Estimates, from a fitted model

Columns: ML-estimated longitudinal sound velocity [m/s]; ML-estimated point of fusion [K]; ML-estimated total thermal conductivity [W/m·K]; ML-estimated modulus of rigidity [GPa]; ML-estimated highest phonon frequency ω_max [cm-1]
KBr0.98Cl0.02, 3100 990 3.11 7.7 120
Ti2AlC0.4N0.6, 9000 2300 29.4 122 640
Co(MnO4)2, 4500 750 3.52 22.0 950
Zn0.74Fe0.18Co0.008Mg0.072Al1.99O4 [Fd-3m, cubic], 9000 2100 7.7 104 800
TiMoFe [P63/mmc], 6067 1800 21.7 79 340
Na1.2K0.8H18SO9, 4500 430 1.21 10.5 3300
YbMn9Ni15, 5411 1600 23.0 72 320
NaSmSi2O6, 6161 1600 2.18 48.8 1100
MgPbO3, 5412 1700 6.4 67 600
Ti3HgIr5, 4700 1900 11.0 89 290
Cs2Mg3Ti3Ni6Sb8, 4000 1300 4.71 28.5 330
SnP2 [Pna2_1, orthorhombic], 4400 900 6.1 31.2 410
RbNb3(SO6)2, 4900 1100 1.93 31.4 1100
LaBe3As3, 5516 1800 5.9 56 540
V4Cu3Se8, 4200 1200 1.73 30.7 310
In0.4Fe0.6P [F-43m], 5894 1300 6.1 69 410
CuCdInS3, 4500 1300 2.23 21.8 340
CaCu1.86P1.8Ru0.2, 5588 1400 7.2 49.5 370
BaSb, 3300 1500 1.44 16.9 150
Ag2S0.04Se0.96, 3100 1100 0.291 13.0 220
CuI2, 2400 650 1.48 8.8 180
Rh4WC2S4, 5638 1500 7.4 70 880
Mg2Si2PAs3 [C2], 5661 1400 9.1 30.8 460